Surrogate-model predictions for possibly hypothetical materials:

* Ba₂V(SrO₃)₂ (space group C2/m): ML-hybrid DFT (HSE06) high-frequency dielectric constant 3.78
* BaLa₃F₁₁ (space group C2): ML-DFT (r2SCAN) high-frequency dielectric constant 2.63